Surrogate-model predictions

At the surrogate r²SCAN+rVV10 level, Fm-3m SrCl2(111) on Fm-3m MgO(100) shows a work per unit area to separate the interface into two free surfaces of 0.24 J m-2. According to surrogate r²SCAN+rVV10, magnesium metagermanate (111̄) (C2/c) deposited on magnesium bromide (0001) (P3̄m1) has a work per unit area to separate the interface into two free surfaces of 0.28 J m-2.